Estimates, from a fitted model

compound | ML-estimated band gap [eV]
Si$_{0.85}$Ge$_{0.15}$O$_2$ 7.46
TaTiTl$_2$AgSe$_6$ 0.76
CsBiS6 1.70
Ga6AsSe5 1.87
AlSe$_{0.2}$Te$_{0.8}$ 1.93
Na$_2$Co(SO$_4$)$_2$ 4.05
AgPSe2 (Fm-3m) 1.73
Ba$_3$As$_2$ 0.85
GaS$_2$NCl$_4$ 3.35
Rb$_{1.82}$Cs$_{0.18}$SCl$_6$ 2.60
Fe$_{0.19}$Rh$_{1.81}$Sb$_2$S$_6$ 0.79
RbBiGeSe$_4$ 1.44
Ag2ZnGeS4 (No. 33) 2.56
Cd$_3$AsS$_4$Cl 2.57
Cu$_2$GeS$_{1.83}$O$_{1.17}$ 1.84
Ge$_{0.78}$V$_{0.22}$S$_2$ 2.03